# ML estimates for known or invented materials (not first-principles results)

tetragonal KCa4Ag3Rh4F24 (space group P42nm) | ML-r²SCAN with spin–orbit coupling | valence spin splitting coefficient α 0.0643 eV Å
rhombohedral lithium magnesium copper hydride (Li3MgCuH6) (space group R-3m) | ML-r²SCAN with spin–orbit coupling | valence spin splitting coefficient α 0.0000 eV Å
C12H22B12F12N4 (space group P-1) | ML-r²SCAN with spin–orbit coupling | valence spin splitting coefficient α 0.0000 eV Å
KRbThS3O12 (space group R3m) | ML-r²SCAN with spin–orbit coupling | valence spin splitting coefficient α 0.0740 eV Å
monoclinic sodium cesium rhodium fluoride (Na2CsRhF6) (space group P21/c) | ML-r²SCAN with spin–orbit coupling | valence spin splitting coefficient α 0.0000 eV Å
triclinic KLi6Al3Cu2Ge2P4 (space group P-1) | ML-r²SCAN with spin–orbit coupling | valence spin splitting coefficient α 0.0000 eV Å
monoclinic potassium scandium zirconium sulfide (K3Sc3ZrS8) (space group P21/c) | ML-r²SCAN with spin–orbit coupling | valence spin splitting coefficient α 0.0000 eV Å
monoclinic SrPbGe2S6 (space group C2/c) | ML-r²SCAN with spin–orbit coupling | valence spin splitting coefficient α 0.0000 eV Å
triclinic C14F15Cl2HgN3 (space group P-1) | ML-r²SCAN with spin–orbit coupling | valence spin splitting coefficient α 0.0000 eV Å
tetragonal Ra3In2O5Br2 (space group I4/mmm) | ML-r²SCAN with spin–orbit coupling | valence spin splitting coefficient α 0.0000 eV Å
tetragonal ordered Cs0.6Li0.4Br0.4Cl0.6 (space group I4/mmm) | ML-r²SCAN with spin–orbit coupling | valence spin splitting coefficient α 0.0000 eV Å
monoclinic RbNaLiTlF6 (space group P21/c) | ML-r²SCAN with spin–orbit coupling | valence spin splitting coefficient α 0.0000 eV Å
monoclinic SrGa2Ca2 intermetallic (space group P2/m) | ML-r²SCAN with spin–orbit coupling | valence spin splitting coefficient α 0.0001 eV Å
Fr3LaP2O6 (space group P2/c) | ML-r²SCAN with spin–orbit coupling | valence spin splitting coefficient α 0.0000 eV Å
K2Pt(ClO3)6 (space group R-3) | ML-r²SCAN with spin–orbit coupling | valence spin splitting coefficient α 0.0000 eV Å
monoclinic RbPb2Cl2F4 (space group P21/m) | ML-r²SCAN with spin–orbit coupling | valence spin splitting coefficient α 0.0000 eV Å